Surrogate-model predictions for materials that may not exist.

With ML-DFT-r2SCAN, we obtain for the WCu/a-ZrO2 interface (remark: a learned potential made the glass; this method failed a lab check) an effective metal work function of 4.03 eV.

Calculations on the Ru3Os/a-ZrO2 interface with ML-DFT-r2SCAN (remark: a learned potential made the glass; this method failed a lab check) yield an effective metal work function of 4.49 eV.